Learned estimates of DFT results for real and hypothetical materials (not calculations).

ML-r2SCAN+U, with HSE06's ε∞ predicts that rhombohedral AgBiO2 (space group R-3m, #166) has an ε(0) of 27.4. ML-DFT (r2SCAN) predicts that a (110)-oriented cubic CrV3 surface (space group Fm-3m, #225) has a γ_surf of 2.50 J/m2. ML-DFT (r2SCAN) predicts that triclinic Ga12Ge10N12O28Si3Zr (space group P-1, #2) has an electron effective mass m* of 0.36 mₑ. ML-DFT (r2SCAN) gives a (20-21)-oriented hexagonal AlGa2Ru7Sc2 surface (space group P6_3/mmc, #194) a γ_surf of 2.01 J/m2. ML-DFT (r2SCAN) predicts that cubic Al12Ca4Ir (space group Im-3m, #229) has an estimated energy gap of 0.00 eV. ML-DFT (r2SCAN) gives an isolated Ir impurity in tetragonal Sn (space group I4_1/amd, #141) a heat of solution ΔH_sol from the pure element of 0.24 eV. ML-DFT (r2SCAN) predicts that cubic F10NaSm3 (space group Fm-3m, #225) (remark: 4f levels left out) has an estimated energy gap of 7.62 eV. ML-r2SCAN+D4 predicts that a (110)-oriented cubic InSe8W4 surface (space group F-43m, #216) has a γ_surf of 0.70 J/m2. ML-DFT (r2SCAN) predicts that an isolated Ti impurity in hexagonal Zr (space group P6_3/mmc, #194) has a heat of solution ΔH_sol from the pure element of 0.26 eV. ML-DFT (r2SCAN) predicts that an isolated V impurity in hexagonal Mg (space group P6_3/mmc, #194) has a heat of solution ΔH_sol from the pure element of 1.04 eV. ML-r2SCAN with HSE06 band edges gives a substitutional Mg impurity at the Sr site (Mg(Sr)) in trigonal BaO3Sr2 (space group P-3m1, #164) (defect formation energy minimized over growth conditions) (remark: further charges may be stable) an E_form (E_F at midgap) of 1.33 eV. ML-DFT (r2SCAN) gives an isolated Ag impurity in body-centered cubic Nb a heat of solution ΔH_sol from the pure element of 0.70 eV.